Note: every value here is a machine-learned estimate of the named method's result; none was calculated or measured. Some random noise has been added.

For the neutral complex binding energy of interstitial Pt adjacent to C occupying one Ge site in Ge (Fd-3m), ML-predicted HSE06 yields about 0.1 eV.
[ML-predicted HSE06] The binding energy (neutral pair relative to its separate neutral parts, positive if bound) for the nearest-neighbour pair of the Ag_i defect and a single Ag interstitial in silicon is 0.94 eV.
The entry for the O_i defect and As substituting for Si side by side in SiGe (F-43m) (remark: all defects neutral) records the ML-predicted HSE06 defect-pair binding energy as about 0.6 eV.
The ML-predicted HSE06 number for the neutral complex binding energy of Mg on the Ge sublattice with a single Be atom replacing Ge as its nearest neighbour in germanium is 0.81 eV.
This section concerns germanium containing one Ag atom in an interstitial position attached to a vacant site bordered by four Sn in substitutional positions, whose neutral-interstitial binding energy in ML-predicted HSE06 is 1.53 eV.
This section concerns a single Ta interstitial next to Li at an interstitial site in silicon, whose neutral binding energy (referenced to the two isolated neutral defects, positive if pairing is favoured) in ML-predicted HSE06 is 0.6 eV.
Checked the ML-predicted HSE06 neutral-pair binding energy for the nearest-neighbour configuration of Sn on a host lattice site and the Zr interstitial in Si and got about 0.7 eV.
Method: ML-predicted HSE06; property: neutral-interstitial binding energy; structure: the defect in Si (Fd-3m) made by adding the Mo interstitial to the Sn2V cluster; value: 2.12 eV.
The ML-predicted HSE06 value of the capture energy (drop in energy on adding one neutral interstitial to the neutral cluster) for one Pt atom in an interstitial position bound to the In4V cluster in Si is 1.51 eV.
Question: For interstitial Co added to the vacancy-dopant cluster MgV in Ge, what is the trap binding energy (last interstitial only, all species neutral, positive if trapped) in ML-predicted HSE06? Answer: 2.2 eV.
We consider one Ru atom in an interstitial position added to a dopant-vacancy complex of composition SeV in Si (Fd-3m), for which the ML-predicted HSE06 attachment energy (one extra neutral interstitial joining a neutral cluster, positive if bound) is about 3.1 eV.
We report the ML-predicted HSE06 total binding energy (neutral cluster relative to all its separate neutral parts, positive if bound) for a vacancy decorated with one Zn and one Sn on adjacent substitutional sites in germanium as about 1.4 eV.
For the binding energy (separated minus paired, all defects neutral) for the N-on-Si substitution adjacent to an extra H atom between lattice sites in SiGe, the ML-predicted HSE06 value is about 2.0 eV.
Modelling one Fe atom in place of a host Si atom immediately neighbouring one Co atom in an interstitial position in SiGe, ordered as zinc blende (the real alloy is random) with ML-predicted HSE06, one finds that the pair stabilization energy (energy saved by combining two neutral defects into a neutral complex) is 1.9 eV.
In ML-predicted HSE06, the binding energy (neutral pair relative to its separate neutral parts, positive if bound) associated with an interstitial Ni atom next to a single Co atom replacing Ge in germanium is about 1.5 eV.
The short answer is that the ML-predicted HSE06 neutral-state binding energy for Mn at a site normally held by Si directly beside Zr on the Si sublattice in SiGe (F-43m) is 0.5 eV.
For the Zr interstitial immediately neighbouring the As_Ge substitutional defect in SiGe (F-43m) (remark: all defects neutral), the binding energy expected from ML-predicted HSE06 is 0.32 eV.
